ML-r2SCAN gives the IrW/HfSiO<sub>4</sub> interface (remark: a learned potential made the glass; this method failed a lab check) an effective work function of 4.58 eV.

ML-r2SCAN+rVV10 gives CuBe<sub>2</sub>BS<sub>4</sub> [I-4m2] a formation energy of -0.79 eV/atom.

ML-r2SCAN gives Cd/Hg site exchange in ordered Mg<sub>0.5</sub>Hg<sub>0.25</sub>Cd<sub>0.25</sub>S [I-42m] (charge: 0) an energy to exchange two nearby atoms of -0.05 eV.

ML-r2SCAN+rVV10 gives Mg<sub>2</sub>AsCl [C2] a mean electron effective mass of 0.29 m_e.

ML-r2SCAN predicts that Rb<sub>5</sub>AlO<sub>4</sub> [Pbca] has a shear modulus of 12.5 GPa.

ML-r2SCAN with hybrid band edges predicts that Sn<sub>0.9</sub>B<sub>0.1</sub>O<sub>0.78</sub>N<sub>0.78</sub> on 4H-SiC (remark: a learned potential made the glass; this method failed a lab check) has an electron barrier of -1.21 eV.

ML-r2SCAN gives a neutral V vacancy in V6MnGe [Pm-3] (V-rich) a formation energy of 2.67 eV.

ML-r2SCAN gives Ge<sub>3</sub>MoN<sub>4</sub> [C2/c] a formation energy of -0.14 eV/atom.

ML-r2SCAN+D4 gives Mn6AlCo6SbTe10 [P-3m1] a bulk modulus of 54 GPa.

ML-HSE06 predicts that Si<sub>20.7</sub>Al<sub>12.5</sub>Y<sub>5.9</sub>O<sub>45.1</sub>N<sub>15.9</sub> glass (remark: a learned potential made the glass) has an estimated gap with tail states of 4.58 eV.

ML-r2SCAN predicts that the Cu<sub>3</sub>Se<sub>2</sub>–InP(001) interface has an interface energy of 0.26 J/m².

ML-r2SCAN with HSE06 band edges gives the CrB–ZnSe(001) interface (remark: this method failed a lab check) an electron barrier of 1.24 eV.